Estimated by a model fitted to DFT

α-Al2O3, P_Al-Zr_Al complex; ML-HSE06; binding energy (positive if they attract) (Fermi level at the valence band's top): -0.55 eV
monoclinic HfO2 (P21/c), vacancy of Hf next to interstitial Na; ML-HSE06; charge-neutral pair binding energy: 5.92 eV
monoclinic ZrO2 (P21/c), complex of Sc on the Zr site and a vacancy on the Zr site; surrogate HSE06; binding energy of the pair in charge state -5: -0.57 eV